ML-r2SCAN gives amorphous Zr45Hf22Si21Nb12 (remark: a learned potential made the glass; the modulus is about 15% above a fully relaxed glass's) a Young's modulus of elasticity of 109 GPa. ML-r2SCAN+rVV10 gives Ga2O3–ZrO2–HfO2 glass (61.3 mol% Ga2O3, 21 mol% ZrO2, 17.7 mol% HfO2) (remark: a learned potential made the glass) a Young's modulus of elasticity of 122 GPa. ML-r2SCAN+rVV10 gives amorphous Bi71Sc16Pb13 oxynitride with 50% N (remark: a learned potential made the glass) a Young's modulus of elasticity of 47 GPa. ML-r2SCAN+rVV10 gives amorphous Si45Ba29Zn26 oxide (remark: a learned potential made the glass) a Young's modulus of elasticity of 57 GPa. ML-r2SCAN+rVV10 gives non-crystalline Al92Zr8 (at.%) (remark: a learned potential made the glass) a Young's modulus of elasticity of 92 GPa. ML-r2SCAN predicts that amorphous Ti65Ni35 (remark: a learned potential made the glass; the modulus is about 15% above a fully relaxed glass's) has a Young's modulus of elasticity of 101 GPa. ML-r2SCAN+rVV10 gives amorphous La26.5Si10.8Hf4.1O36.3N22.2 (remark: a learned potential made the glass) a Young's modulus of elasticity of 88 GPa. ML-r2SCAN+rVV10 gives C41H38Si21 glass (density 2.037 g/cm³) (remark: a learned potential made the glass) a Young's modulus of elasticity of 127 GPa.